Estimates for ideal, clean interfaces

P6_3/mmc Os(10-11) deposited on Pnma PtGe(001)
functional: surrogate r2SCAN+rVV10
separation work: 3.94 J m-2

Cu(001) in contact with VB(111) (CrB type)
functional: surrogate r2SCAN+rVV10
remark: this method has passed no lab check, and failed one on pairs that react
ideal work of separation (W_sep): 3.83 J m-2

P-31m Li2ZrF6(10-11) deposited on P6_3mc AlN(10-10)
functional: surrogate r2SCAN+rVV10
separation work: 1.08 J m-2

F-43m BeTe(111)B deposited on P6_3/mmc YSF(0001)
functional: surrogate r2SCAN+rVV10
separation work: 0.95 J m-2

Fm-3m YP(100) deposited on P6_3/mmc Ti2AlN(10-10)
functional: surrogate r2SCAN+rVV10
separation work: 1.16 J m-2

P-3m1 La2O2Se(0001) deposited on I4/mmm Sr4P2O(001)
functional: surrogate r2SCAN+rVV10
separation work: 0.73 J m-2

R-3m PtCoO2(01-12) deposited on P-6m2 GaSe(0001)
functional: surrogate r2SCAN+rVV10
remark: this method failed a lab check: work of separation
separation work: 0.39 J m-2

Fd-3m LaPt2(111) deposited on P-31m BaSb2O6(11-20)
functional: surrogate r2SCAN+rVV10
remark: this method failed a lab check: work of separation
separation work: 3.42 J m-2

Fm-3m Al(110) deposited on I4/mmm OsAl2(110)
functional: surrogate r2SCAN+rVV10
remark: this method failed a lab check: work of separation
separation work: 2.94 J m-2

P21/c As2Se3(010) on F-43m GaSb(110)
functional: surrogate r2SCAN+rVV10
separation work: 0.39 J m-2

P-6m2 WC(11-20) on Im-3m Li(110)
functional: surrogate r2SCAN+rVV10
separation work: 2.55 J m-2

I4/mcm Ta5Si3(110) deposited on Im-3m Mo(110)
functional: surrogate r2SCAN+rVV10
separation work: 5.27 J m-2

P4/mmm TiAl(110) deposited on F-43m TiNiSn(110)
functional: surrogate r2SCAN+rVV10
remark: this method failed a lab check: work of separation
separation work: 3.07 J m-2

Imm2 Cu2SnTe3(010) deposited on Fm-3m Ar(100)
functional: surrogate r2SCAN+rVV10
remark: this method failed a lab check: work of separation
separation work: 0.15 J m-2

Ama2 Sr2SnS4(010) deposited on F-43m InP(110)
functional: surrogate r2SCAN+rVV10
separation work: 0.66 J m-2

Cmcm CaTi2O4(010) on P63mc GaN(10-10)
functional: surrogate r2SCAN+rVV10
remark: this method failed a lab check: work of separation
separation work: 2.04 J m-2